These notes report only estimates from a machine-learned model of what the named methods would give, not calculations or measurements. Some random noise has been added.

Going by ML-estimated HSE06, the capture energy (drop in energy on adding one neutral interstitial to the neutral cluster) for an extra W atom between lattice sites bound to a vacant site bordered by one C in substitutional positions in Si (Fd-3m) should be about 4.3 eV.
Applied to W occupying one Ge site in the first coordination shell of F occupying one Ge site in Ge, ML-estimated HSE06 gives the binding energy (separated minus paired, all defects neutral) as 2.1 eV.
The ML-estimated HSE06 value of the binding energy of the added interstitial for the Al_i defect held at the vacancy-dopant cluster AlV in Ge (Fd-3m) (remark: all defects neutral) is 4.6 eV.
The interstitial binding energy (relative to the existing neutral cluster and a distant neutral interstitial, positive if bound) obtained with ML-estimated HSE06 for the complex formed when the Mn_i defect joins the As2V complex in germanium is 3.4 eV.
System: Pt occupying one Si site as a nearest neighbour of Sb at a site normally held by Si in SiGe, ordered as zinc blende (the real alloy is random); functional: ML-estimated HSE06; pair binding energy (energy of the isolated neutral defects minus that of the neutral pair): about 1.4 eV.
At the ML-estimated HSE06 level, the pairing energy (isolated neutral defects minus neutral pair, positive if bound) for the 1NN complex of O on a host lattice site with substitutional Mo on the Si site in silicon is 1.8 eV.
The ML-estimated HSE06 value of the binding energy (drop in energy from two distant neutral defects to one neutral pair) for a complex of Zr at an interstitial site and Cd substituting for Ge at nearest-neighbour separation in SiGe, ordered as zinc blende (the real alloy is random) is about 2.4 eV.
The entry for substitutional Nb and a substitutional Au atom in adjacent positions in the germanium lattice records the ML-estimated HSE06 binding energy (cost of moving the two defects far apart, all species neutral) as about 1.0 eV.
The value we adopt for the ML-estimated HSE06 interstitial binding energy (relative to the existing neutral cluster and a distant neutral interstitial, positive if bound) of Ge containing the O interstitial attached to the dopant-decorated vacancy As4V is 0.6 eV.
Here the complex binding energy (sum of the two neutral formation energies minus that of the neutral pair) for the Na interstitial in the first coordination shell of one Pd atom in an interstitial position in silicon is given by ML-estimated HSE06 as 1.4 eV.
For the binding energy (separated minus paired, all defects neutral) for one Pd atom in an interstitial position as a nearest neighbour of the Zr-on-Si substitution in SiGe, the ML-estimated HSE06 value is 1.5 eV.
For a system consisting of Pt at an interstitial site and La substituting for Ge in adjacent positions in the germanium lattice (remark: all defects neutral), the ML-estimated HSE06 defect-pair binding energy is 2.3 eV.
Going by ML-estimated HSE06, the pairing energy (isolated neutral defects minus neutral pair, positive if bound) for a single Mn atom replacing Si as a nearest neighbour of In at a site normally held by Si in silicon should be 0.1 eV.
As for S on a host lattice site and one Na atom in an interstitial position in adjacent positions in the silicon lattice, the binding energy (neutral pair relative to its separate neutral parts, positive if bound) with ML-estimated HSE06 comes out at 0.66 eV.
Turning to the defect in Ge (Fd-3m) made by adding the Ta_i defect to the dopant-decorated vacancy PV, the ML-estimated HSE06 attachment energy (one extra neutral interstitial joining a neutral cluster, positive if bound) amounts to about 3.8 eV.
ML-estimated HSE06 puts the attachment energy (one extra neutral interstitial joining a neutral cluster, positive if bound) for Si containing the Zr_i defect attached to a dopant-vacancy complex of composition C2V at 5.1 eV.
